ML estimates for real and hypothetical materials (not first-principles results).

Task: estimate the ML-DFT-r2SCAN result for rhombohedral TlLaO3 in No. 148.
Answer: predicted energy gap 1.85 eV

Q: What does ML-r2SCAN+rVV10 give for v_S (q = 0) in cubic Y3AsS3 in No. 221 (S-rich chemical potentials)?
A: The E_form is 4.34 eV.

Q: What does ML-DFT-r2SCAN give for Fe on AlN(000-1)?
A: The interface energy is 4.55 J m⁻².

Task: estimate the ML-r2SCAN+rVV10 result for the (0001) facet of trigonal Na6Te2O in No. 147.
Answer: ionization potential 3.71 eV

Q: What does ML-r2SCAN+rVV10 with HSE06 band edges give for the Sb(0001)/WSe2(0001) interface (remark: this method failed a lab check)?
A: The n-type barrier height is 0.55 eV.

Q: What does an ML model of a dielectric-dependent hybrid + SOC give for the junction between Ba0.5Pb0.5SnO3 and KTa0.75Nb0.25O3, coherently strained to (001)-oriented NdGaO3 (remark: this method failed a lab check)?
A: The ΔEc (KTa0.75Nb0.25O3 relative to Ba0.5Pb0.5SnO3) is -0.14 eV.

Task: estimate the ML-r2SCAN with HSE06 band edges result for P_Te in cubic CaTe (calcium monotelluride) in No. 225 (remark: further charges may be stable).
Answer: transition level ε(+1/0) measured from the VBM 0.07 eV

Task: estimate the ML-DFT-r2SCAN result for cubic K4ScU3O12 in No. 229.
Answer: effective hole mass 25.2 mₑ

Task: estimate the ML-DFT-r2SCAN result for the (0 1 0) facet of orthorhombic CsCuHfS3 in No. 62.
Answer: E_surf 0.34 J m⁻²

Task: estimate the ML-DFT-r2SCAN result for a-Al30.5Ba8Si5.8O36.8N19 (remark: a learned potential made the glass).
Answer: DC dielectric constant 10.2

Q: What does ML-r2SCAN+rVV10 with HSE06 band edges give for Rh(111) on KCl(110) (rock salt type)?
A: The n-type barrier height is 2.80 eV.

Task: estimate the ML-r2SCAN+rVV10 result for an isolated Pt solute atom in rhombohedral Sb (elemental antimony) in No. 166.
Answer: solution energy relative to the elemental solute 0.11 eV

Q: What does ML-DFT-HSE06 give for monoclinic Sr2TiCdAg2Pb2O10 in No. 14?
A: The predicted energy gap is 1.40 eV.

Task: estimate the ML-r2SCAN+rVV10 result for the (0 0 1) facet of monoclinic Rb4Y3CrP8Se8S20 in No. 14.
Answer: E_surf 0.22 J m⁻²

Q: What does ML-r2SCAN with HSE06 band edges give for C_As in orthorhombic BeSnAsP in No. 24 (optimal growth conditions for forming the defect) (remark: further charges may be stable)?
A: The ΔHf (EF = E_VBM + Eg/2) is 2.17 eV.

Q: What does ML-DFT-r2SCAN give for monoclinic BaCa3N2ClF in No. 7 (at a temperature of 300 K)?
A: The isotopically pure lattice thermal conductivity is 2.14 W/mK.

Q: What does ML-DFT-HSE06 give for triclinic C22H24CuN4O4 in No. 2?
A: The predicted energy gap is 3.58 eV.

Task: estimate the ML-DFT-r2SCAN result for cubic LuIr4In in No. 216.
Answer: compression modulus 232 GPa

Task: estimate the ML-DFT-r2SCAN result for a-Zr-N-Ta-B (19 at.% N, 8 at.% Ta and 8 at.% B, balance Zr) (remark: a learned potential made the glass).
Answer: ΔE_form -0.61 eV/atom

Task: estimate the ML-DFT-r2SCAN result for orthorhombic BaLu4O7 in No. 62.
Answer: isotopically pure average lattice thermal conductivity at room temperature (r2SCAN, BTE) 3.6 W/mK

Task: estimate the ML-DFT-r2SCAN result for YPt3 on AlN(10-10).
Answer: interface energy 1.64 J m⁻²

Task: estimate the ML-DFT-PBEsol result for the (100) surface of Mg4Ti8NbZnC in C2/m.
Answer: vacuum work function 3.84 eV

Q: What does ML-r2SCAN with HSE06 band edges give for the Sr5Ge3–4H-SiC(0001) interface (remark: this method failed a lab check)?
A: The n-type barrier height is 1.02 eV.

Task: estimate the ML-r2SCAN+rVV10 result for BeS(111)B on a SnO2(100) substrate (remark: this method failed a lab check).
Answer: ideal work of separation 1.10 J m⁻²

Q: What does ML-r2SCAN+rVV10 give for TmTiTe4Rh in Pm?
A: The compression modulus is 52 GPa.

Q: What does ML-r2SCAN+rVV10 give for Ni4Te4AsP3Se12 in C2/m?
A: The heat of formation is -0.15 eV/atom.

Task: estimate the ML-DFT-r2SCAN result for the (0 1 0) facet of orthorhombic La2GeNbN5 in No. 36.
Answer: ionization potential 5.00 eV

Q: What does ML-HSE06 with spin-orbit coupling give for orthorhombic SnTeSe3 in No. 62?
A: The predicted energy gap is 0.47 eV.

Task: estimate the ML-DFT-r2SCAN result for a neutral F vacancy in MgRhF6 in R-3 (F-rich).
Answer: E_form 3.26 eV

Task: estimate the ML-DFT-r2SCAN result for amorphous Nb94Zr6 oxynitride with 54% N (remark: a learned potential made the glass).
Answer: DC dielectric constant 32.6

Task: estimate the ML-r2SCAN+rVV10 result for cubic Mg4Al6O13 in No. 217.
Answer: heat of formation -3.20 eV/atom

Q: What does ML-DFT-r2SCAN give for Pd3AuSn6Te2 in R-3?
A: The compression modulus is 79 GPa.